Learned estimates of DFT results for possibly hypothetical materials.

ML-r²SCAN gives Ru3CaSr5H18 in #44 an abs(d_h) of 1.10 pC/N.
ML-r²SCAN gives Y7Mg4ScGa6Ag2 in P2/m a DOS at the Fermi level of 0.478 per eV per atom.
ML-r²SCAN+U predicts that Sr4Ca2HfTiO11 in P6/mmm has an average volume per atom of 15.2 Å³/atom.
ML-r²SCAN+rVV10 gives neutral Va_S in Cu2NaKTeS in #59 (in the sulfur-rich limit) a formation energy before geometry optimization of 4.17 eV.
ML-r²SCAN with HSE06 band edges predicts that Si_Al in Al7BN8 in #8 (at the allowed chemical potentials that minimize its formation energy) (remark: further charges may be stable) has a formation energy E_f of the defect with charge -1 for a Fermi level at the top of the valence band of 6.36 eV.
ML-r²SCAN+rVV10 gives cubic Pt(111) on tetragonal CuInSe2(110) a minimum interfacial distance of 2.42 Å.
ML-r²SCAN predicts that AgAu2Zr in #123 has a max. plasma freq. of 6.10 eV.
ML-r²SCAN gives Au6PtBa2Te in #12 a L* value of 75.5.